Learned estimates of DFT results for possibly hypothetical materials (not simulated directly)

We ran ML-DFT-r2SCAN on Al₂Zr₃HfGe₂ (Cm) and found that its volume-normalized absorption cross section of a small nanosphere in water (700–1350 nm) is 5.4 μm²/μm³.